Within ML-r²SCAN+rVV10, C2H7AsO2 (C2/c) is found to have a bulk modulus B$_{0}$ of 14.2 GPa.

ZrO$_{2}$ covered by largely disordered LaZr was studied in ML-r²SCAN (remark: a learned potential made the glass; this method failed a lab check), where its effective workfunction Φ$_{eff}$ equals 3.53 eV.

the Ca-Ir-Cu-Sn compound CaIrCuSn (C2/m, #12) was studied in ML-r²SCAN, where its ΔE$_{f}$ equals -0.43 eV/atom.

Within ML-r²SCAN+rVV10, K$_{2}$PtSe$_{2}$ (potassium platinum selenide) (Immm, #71) (at a temperature of 300 K) is found to have a monoisotopic lattice thermal conductivity of 3.3 W/m·K.